Crystal	Symmetry	Functional	Electron mass (along c) [m_e]
tetragonal RbLi₃I₄	I4̄2m	ML-r2SCAN+rVV10	0.38
hexagonal CuHo₃SiTe₇	P6₃	ML-DFT (r2SCAN)	0.43
hexagonal NiCuGa₂Gd₆S₁₄	P6₃	ML-DFT (r2SCAN)	4.9
orthorhombic Mg₃Se₂S	Immm	ML-DFT (r2SCAN)	0.33
Ba3Sb6Si4O26	P-62m	ML-DFT (r2SCAN)	0.42
monoclinic K₃Bi₂As₃O₁₂	C2/c	ML-DFT (r2SCAN)	0.94
trigonal AlAcTeO₆	P312	ML-DFT (r2SCAN)	0.59
KPuH2Cl8	P63mc	ML-r2SCAN+rVV10	25.1
BaSnN2	R-3m	ML-DFT (r2SCAN)	0.241
orthorhombic Cr₂Al₄Ba₆Rb₂CsH₃₃	Cmc2₁	ML-DFT (r2SCAN)	1.85
La3AgGeS7	P63	ML-DFT (r2SCAN)	0.81
Tb2HTe2F	P-6m2	ML-DFT (r2SCAN)	0.70
rhombohedral Sn₂Tc₃Mn₃O₁₆	R3̄m	ML-r2SCAN+U	6.4
trigonal Tl₁₂LiRb₃Br₁₆	P3̄1c	ML-r2SCAN+rVV10	0.58
tetragonal TaMg₂TlO₆	I4/m	ML-DFT (r2SCAN)	0.49
orthorhombic Rb₃IF₂	Immm	ML-r2SCAN+rVV10	0.41